Estimates for ideal, clean interfaces

* P-4m2 Ga2AsP(001) [zincblende (100)] covered by F-43m ZnSe(100): ML-predicted r2SCAN+rVV10 work of separation 1.3 J m⁻²
* Pnma CaZrO3(001) covered by P6_3/mmc Hf(10-11): ML-predicted r2SCAN+rVV10 (remark: this method failed a lab check: work of separation) work of separation 2.3 J m⁻²
* R-3c Al2O3(01-12) on P-1 Ca2V2O7(101): ML-predicted r2SCAN+rVV10 work of separation 1.3 J m⁻²
* I4/mcm Hf2Ge(211) covered by Fd-3m NdMg2(111): ML-predicted r2SCAN+rVV10 work of separation 2.4 J m⁻²